Machine-learning estimates (not first-principles results)

When a W(110) (Im-3m) contact on hexagonal MoSe2(0001), fit 2 is calculated with ML-r²SCAN+rVV10 with HSE06 band edges (remark: this method failed a lab check), the φBn is 0.6 eV. We ran ML-r²SCAN+rVV10 with HSE06 band edges on a cubic Ni(100) contact on rhombohedral BaGeF6(11-20) (remark: this method failed a lab check) and found that its φBn is 2.0 eV. We ran ML-r²SCAN+rVV10 with HSE06 band edges on a rhombohedral PdCoO2(0001) contact on orthorhombic InGaN2(100) [wurtzite (11-20)] (remark: this method failed a lab check) and found that its φBn is 0.2 eV. When Pbcn Mo2C(101) on I41/a CaWO4(001) is calculated with ML-r²SCAN+rVV10 with HSE06 band edges (remark: this method failed a lab check), the φBn is 1.0 eV. When a cubic PrB6(111) contact on rhombohedral CaPtF6(12-32) is calculated with ML-r²SCAN+rVV10 with HSE06 band edges (remark: this method failed a lab check; 4f levels left out), the φBn is 1.2 eV. When a hexagonal TaSi2(10-10) contact on orthorhombic Ta3N5(001) is calculated with ML-r²SCAN+rVV10 with HSE06 band edges (remark: this method failed a lab check), the φBn is 0.2 eV. We ran ML-r²SCAN+rVV10 with HSE06 band edges on I4/mmm ZrAl3(001) on Pmn21 Cu2ZnSiS4(010) (remark: this method failed a lab check) and found that its φBn is 1.2 eV. We ran ML-r²SCAN+rVV10 with HSE06 band edges on Imm2 Cu2SnTe3(010) on R3m InSe(0001) (remark: this method failed a lab check) and found that its φBn is 0.1 eV.